Ima2 Ca2Al2O5(110) on Fm-3m PbTe(100) by ML-r²SCAN+rVV10 with HSE06 band edges -> valence offset (film less substrate) -1.37 eV
C12H18Au2CuN6 (P21) by ML-r²SCAN+rVV10 -> hole mass 9.5 m_e
Ti2MoGe(122) slab (Ama2) by ML-r2SCAN -> surface energy 2.02 J/m2
SrEuO3 (R-3c), (11-20) surface by an ML model of the study of adsorption in HSE06+D4 (starting from r²SCAN's structures) -> adsorption energy of O by HSE06+D4 2.48 eV
Na2BaEuF8 (I-4m2) by ML-r2SCAN -> estimated band gap 0.00 eV
YCuSeS (Pnn2) by ML-r²SCAN and r²SCAN+rVV10 -> electronic permittivity 8.2
Te2GaPN4 (Pmn21), Rh on N's site by ML-r²SCAN with HSE06 band edges (remark: further charges may be stable) -> transition level above valence band (+1/0) 0.51 eV
Sc2Pt3Sn2 (R3m) by ML-r2SCAN -> shear modulus 47.3 GPa
VHf3Te6(0001) slab (R-3) by ML-r2SCAN -> surface energy 0.42 J/m2
Sr12Hg8As5P5O5 (P222) by ML-r2SCAN -> static dielectric constant 23.1
Ge/GaP0.9375Sb0.0625 on GaP(110) by ML-HSE06+SOC (remark: this method failed a lab check) -> hole barrier from the first layer into the second 1.07 eV
Au2Bi in contact with ZnO(000-1) by ML-r²SCAN with HSE06 band edges (remark: this method failed a lab check) -> electron barrier 0.51 eV